# Estimates from a network trained on simulations

We ran ML-r2SCAN+rVV10 on PbO (Pca2₁) and found that its widest phonon gap is 3 cm-1.
We ran ML-r2SCAN+rVV10 on SrCaY2Sc4Si4S4 (P21/m) and found that its widest phonon gap is 3 cm-1.
We ran ML-r2SCAN on CuRuF₆ (P1̄) and found that its widest phonon gap is 39 cm-1.
We ran ML-r2SCAN on FeAsO₄ (C2/c) and found that its widest phonon gap is 172 cm-1.
We ran ML-r2SCAN on Ba₆Ti₁₀CuSbSe₃ (P1) and found that its widest phonon gap is 19 cm-1.
When Ag₂SiS₃ (P6̄m2) is calculated with ML-r2SCAN, the widest phonon gap is 63 cm-1.
When AuGaSe₂ (Ibam) is calculated with ML-r2SCAN+rVV10, the widest phonon gap is 20 cm-1.
We ran ML-r2SCAN on Na₃Ge₃SbSi₂O₁₄ (P321) and found that its widest phonon gap is 130 cm-1.
We ran ML-r2SCAN on Ca2MoO4 (Cmcm) and found that its widest phonon gap is 3 cm-1.
When Mg₄TeO₂S (P4̄m2) is calculated with ML-r2SCAN+rVV10, the widest phonon gap is 12 cm-1.
When Cr₂H₂SeO₃ (Pnma) is calculated with ML-r2SCAN+U, the widest phonon gap is 1886 cm-1.
When BaTiSeS2 (P4/mmm) is calculated with ML-r2SCAN, the widest phonon gap is 38 cm-1.
When SnTe3As4Pd3Se9 (R-3) is calculated with ML-r2SCAN+rVV10, the widest phonon gap is 11 cm-1.
We ran ML-r2SCAN+U on CoRuAsO6 (P-31c) and found that its widest phonon gap is 29 cm-1.
When Yb₈Y₄Zn₁₀Si₁₃ (R3̄m) is calculated with ML-r2SCAN, the widest phonon gap is 33 cm-1.
We ran ML-r2SCAN on Mg₂AlCr₃S₈ (R3̄m) and found that its widest phonon gap is 0 cm-1.